Machine-learning estimates, not calculations

Calculations on TaN (10-10) [P-6m2] on orthorhombic PtSi (100) with ML-predicted r2SCAN+rVV10 yield a separation work of 1.9 J/m^2.
With ML-predicted r2SCAN+rVV10, we obtain for hexagonal Re (0001) on W (111) [Im-3m] a separation work of 5.1 J/m^2.
Calculations on I4/mcm Nb5Si3(110) on Fm-3m Co(100) with ML-predicted r2SCAN+rVV10 yield a separation work of 4.5 J/m^2.
Calculations on cubic LuIr2 (111) on trigonal SrGeTeO6 (0001) with ML-predicted r2SCAN+rVV10 (remark: this method failed a lab check: work of separation) yield a separation work of 2 J/m^2.
With ML-predicted r2SCAN+rVV10, we obtain for rhombohedral RbLuO2 (10-14) on tetragonal HfSiO4 (101) a separation work of 1.5 J/m^2.
With ML-predicted r2SCAN+rVV10, we obtain for Im-3m Li(110) on F-43m BeSe(100) (remark: this method failed a lab check: work of separation) a separation work of 1.2 J/m^2.
With ML-predicted r2SCAN+rVV10, we obtain for cubic TiRe (111) on cubic ZnS (111)A (remark: this method failed a lab check: work of separation) a separation work of 2.7 J/m^2.
With ML-predicted r2SCAN+rVV10, we obtain for trigonal MgO2H2 (0001) on trigonal CaMg2N2 (0001) a separation work of 1 J/m^2.